crystal & space group & case & functional & remark & result \\
\hline
Ge$_{4}$Se$_{9}$ & Pca2$_{1}$ & F dopant on a Se site & ML-r2SCAN+rVV10 with HSE06 band edges & further charges may be stable & (0/+) CTL above the VBM 1.04 eV \\
V$_{2}$Ga$_{2}$Sn$_{2}$Ge$_{5}$Mo$_{5}$ & Pccm & - & ML-DFT (r2SCAN) & - & shear modulus μ 114 GPa \\
TaHfO$_{3}$N & P2$_{1}$ & (10-2) surface & ML-DFT (r2SCAN) & - & E$_{vac}$ − E$_{VBM}$ 6.49 eV \\
Pd$_{2}$Ca$_{2}$Ge & C2/c & (010) surface & ML-DFT (r2SCAN) & - & workfunction 3.31 eV \\
Fm-3m VN(100) on top of P-3m1 HfSe$_{2}$(0001) & - & - & ML-r2SCAN+rVV10 & this method failed a lab check & separation work 0.66 J/m^2 \\
amorphous Fe62N24Mo14 & - & - & ML-DFT (r2SCAN) & a learned potential made the glass & mass density 7.65 g/cm³ \\
NpNaRb$_{2}$F$_{6}$ & Fm-3m & - & ML-r2SCAN+U & - & E$_{f}$ -3.45 eV per atom \\
CuZn(110)/molybdite-type MoO$_{3}$(100) interface & - & - & ML-r2SCAN+rVV10 & this method failed a lab check & ideal work of separation (W$_{sep}$) 0.82 J/m^2 \\